Approximate values from a learned model

With ML-r2SCAN+rVV10, we obtain for copper calcium oxide (Cu2Ca2O3) (space group P63/mmc) an estimated band gap E_g of 2.19 eV.

With ML-r2SCAN+rVV10, we obtain for lead tin oxide (PbSn3O8) (space group Cmmm) an estimated band gap E_g of 0.97 eV.